formula	space group	functional	conduction-band effective mass [mₑ]
Ag3AuIn3O8	P-1	ML-r²SCAN	2.8